Crystal; Space group; Case; Theory; Result
AlInMgTe4; I-4; temperature: 300; ML-r2SCAN; isotopically pure average lattice thermal conductivity at room temperature (r2SCAN, BTE) 3.8 W m-1 K-1
Ga2InSc3N6; Pna21; -; ML-r2SCAN; isotopically pure average lattice thermal conductivity at room temperature (r2SCAN, BTE) 22.8 W m-1 K-1
KHoAs2P2O12; C2/c; at 300 K; ML-r2SCAN; lattice contribution to thermal conductivity in the isotopically pure limit 1.58 W m-1 K-1
TaK3Se4; Pnma; calculated at 300 K; ML-r2SCAN+rVV10; lattice contribution to thermal conductivity in the isotopically pure limit 0.35 W m-1 K-1
CoRb3O3; P212121; calculated at 300 K; ML-r2SCAN+U; lattice contribution to thermal conductivity in the isotopically pure limit 0.78 W m-1 K-1
InSc3S6; R3; -; ML-r2SCAN; isotopically pure average lattice thermal conductivity at room temperature (r2SCAN, BTE) 3.08 W m-1 K-1
Hf2Nd2O5Te2; I4/mmm; calculated at 300 K; ML-r2SCAN+rVV10; lattice contribution to thermal conductivity in the isotopically pure limit 7.1 W m-1 K-1
Sn7B8SbAs21; R3; calculated at 300 K; ML-r2SCAN+rVV10; lattice contribution to thermal conductivity in the isotopically pure limit 7.7 W m-1 K-1
Hf2N2S; Immm; at 300 K; ML-r2SCAN; lattice contribution to thermal conductivity in the isotopically pure limit 15.5 W m-1 K-1
C17H14ClFN2O; P-1; calculated at 300 K; ML-r2SCAN; lattice contribution to thermal conductivity in the isotopically pure limit 1.45 W m-1 K-1
SnRb2Te2Se; P-1; -; ML-r2SCAN+rVV10; isotopically pure average lattice thermal conductivity at room temperature (r2SCAN, BTE) 0.37 W m-1 K-1
Zn7Bi3O13I; R3c; calculated at 300 K; ML-r2SCAN+U; lattice contribution to thermal conductivity in the isotopically pure limit 1.59 W m-1 K-1
RuFe7Sr9Se7O12; C2/c; calculated at 300 K; ML-r2SCAN; lattice contribution to thermal conductivity in the isotopically pure limit 2.11 W m-1 K-1
Sr3ZrO5; P21; at 300 K; ML-r2SCAN; lattice contribution to thermal conductivity in the isotopically pure limit 1.92 W m-1 K-1
YMgCdBO5; I-4m2; temperature: 300; ML-r2SCAN; isotopically pure average lattice thermal conductivity at room temperature (r2SCAN, BTE) 6.6 W m-1 K-1
Ge2H6N4O4PRb; Fdd2; calculated at 300 K; ML-r2SCAN+rVV10; lattice contribution to thermal conductivity in the isotopically pure limit 1.54 W m-1 K-1
neodymium sulfide iodide; R-3m; temperature: 300; ML-r2SCAN+rVV10; isotopically pure average lattice thermal conductivity at room temperature (r2SCAN, BTE) 2.44 W m-1 K-1
Sn3Rb5Cs2SbP4; P3m1; -; ML-r2SCAN; isotopically pure average lattice thermal conductivity at room temperature (r2SCAN, BTE) 0.49 W m-1 K-1
Bi2MgCeO6; R3; at 300 K; ML-r2SCAN; lattice contribution to thermal conductivity in the isotopically pure limit 2.34 W m-1 K-1
BeK2Rb2As2; R-3m; calculated at 300 K; ML-r2SCAN; lattice contribution to thermal conductivity in the isotopically pure limit 1.01 W m-1 K-1
LuSeBr; R-3m; calculated at 300 K; ML-r2SCAN; lattice contribution to thermal conductivity in the isotopically pure limit 3.7 W m-1 K-1
HoSn3Nd3PbO14; P3121; temperature: 300; ML-r2SCAN; isotopically pure average lattice thermal conductivity at room temperature (r2SCAN, BTE) 2.05 W m-1 K-1
MgSe2; Pa-3; -; ML-r2SCAN; isotopically pure average lattice thermal conductivity at room temperature (r2SCAN, BTE) 7.4 W m-1 K-1
La3BO3N2; Pnma; calculated at 300 K; ML-r2SCAN; lattice contribution to thermal conductivity in the isotopically pure limit 2.91 W m-1 K-1